Properties predicted by machine learning

According to ML-r²SCAN, NbFeIr₆ (Pm3̄m, No. 221) has a cohesive energy E_c of 7.17 eV atom⁻¹.
According to ML-r²SCAN+rVV10, La₄P₃Se (I4/mmm, No. 139) has a cohesive energy E_c of 5.76 eV atom⁻¹.